Estimates from a network trained on simulations for real and hypothetical materials (not calculations)

At the ML-HSE06+SOC level, In0.5Ga0.5As/Al0.4375Ga0.5625As0.8125Sb0.1875 on InAs(001) (remark: this method failed a lab check) shows a valence band offset of In₀.₅Ga₀.₅As with respect to Al₀.₄₃₇₅Ga₀.₅₆₂₅As₀.₈₁₂₅Sb₀.₁₈₇₅ of -0.05 eV.
According to ML-r2SCAN+rVV10, Cu(111) [Fm3̄m] deposited on ZrO₂(101) [P4₂/nmc], fit 3 (remark: this method failed a lab check) has a work of separation W_sep of 0.97 J/m2.
According to ML-DFT-PBEsol, monoclinic As7 B1 Ni8 Sr7 Ti1 in Pm has a shear modulus of 36.6 GPa.
At the ML-HSE06+SOC level, the interface of GaP₀.₅As₀.₅ with GaP₀.₅₆₂₅As₀.₄₃₇₅ grown on Ge(110) (remark: this method failed a lab check) shows a valence band offset of GaAs₀.₅P₀.₅ with respect to GaAs₀.₄₃₇₅P₀.₅₆₂₅ of 0.01 eV.
At the ML-r2SCAN+rVV10 level, amorphous Ni56Bi44 oxynitride with 11% N (remark: a learned potential made the glass) shows a formation energy relative to the pure elements of -1.17 eV per atom.
At the ML-r2SCAN, quasi-harmonic to first order level, triclinic stannous pyrophosphate (Sn₂P₂O₇) in P1̄ shows a direction-averaged linear expansion coefficient α_L(300 K) computed with the r2SCAN functional of 14.1 10⁻⁶/K.
At the ML-DFT-r2SCAN level, the (112) surface of VPt8Ru4 in I4/mmm shows a WF of 5.01 eV.
According to ML-r2SCAN+rVV10, Immm CsO(011) on Pnma Ca3AsN(110) (remark: this method failed a lab check) has a work of separation W_sep of 0.57 J/m2.